ML-DFT-HSE06 predicts that melt-quenched amorphous Ga–Al–O–N (27.3 at.% Ga, 15.3 at.% Al, 44.2 at.% O and 13.2 at.% N) (remark: a learned potential made the glass) has a predicted gap with tail states of 3.52 eV.
ML-DFT-HSE06 gives LuU(AsO₄)₃ [No. 42] a predicted band gap of 4.29 eV.
ML-DFT-r2SCAN predicts that the Ti-Pd-Bi compound Ti₄PdBi [No. 12] has a formation energy of -0.26 eV/atom.
ML-DFT-r2SCAN gives Ni2Ga3Ge [Fd-3m] a resistivity at 300 K of 20.9 μΩ cm.